Surrogate-model predictions

{"compound": "P-3m1 PtTe2(0001) on R-3m RbSmS2(11-20)", "method": "ML-estimated r²SCAN+rVV10", "remark": "this method failed a lab check: work of separation", "work per unit area to separate the interface into two free surfaces [J/m²]": 0.39}
{"compound": "TbZn(100)/cadmium cyanamide (01-12) junction", "method": "ML-estimated r²SCAN+rVV10", "remark": "this method failed a lab check: work of separation", "work per unit area to separate the interface into two free surfaces [J/m²]": 2.11}
{"compound": "platinum(111)/pentaniobium trisilicide (100) junction", "method": "ML-estimated r²SCAN+rVV10", "work per unit area to separate the interface into two free surfaces [J/m²]": 5.2}
{"compound": "PtCoO2(01-12)/YPt3(100) junction", "method": "ML-estimated r²SCAN+rVV10", "work per unit area to separate the interface into two free surfaces [J/m²]": 2.66}